One nickel and one iron atom with their lattice sites swapped in Ni-Fe-Pd compound Ni2FePd [P-3m1] (charge: 0) was studied in ML-r2SCAN meta-GGA, where its formation energy of a close antisite pair equals -0.01 eV.